{"compound": "Mg₂HfVO₆", "space_group": "P1", "method": "ML-r²SCAN+U", "mh [m0]": 9}
{"compound": "SiO₂(001) (I4̄2d) on a LaCuO₂(011̄2) (R3̄m) substrate", "method": "ML-r²SCAN+rVV10", "remark": "this method failed a lab check", "separation work [J/m²]": 2.0}
{"compound": "Ba₂Ir₃", "space_group": "R3̄m", "method": "ML-DFT-r2SCAN", "rigidity modulus [GPa]": 16}
{"compound": "LuMnGe", "space_group": "Pnma", "method": "ML-DFT-r2SCAN", "plasma energy [eV]": 1.8}
{"compound": "Fe(100) (Im3̄m) on an YCuO₂(112̄0) (P6₃/mmc) substrate", "method": "ML-r²SCAN+rVV10 with HSE06 band edges", "remark": "this method failed a lab check", "ΦBn [eV]": 1.6}
{"compound": "Li₂YON (100)", "space_group": "Cm", "system": "from the bulk band edges", "method": "ML-DFT-HSE06", "IP [eV]": 3.6}
{"compound": "SrPt2O4", "space_group": "I41/a", "method": "ML-DFT-r2SCAN", "estimated band-gap energy [eV]": 0.0}
{"compound": "Sc₃TeO₂", "space_group": "Immm", "method": "ML-DFT-r2SCAN", "electron-phonon resistivity at 300 K [uOhm cm]": 67}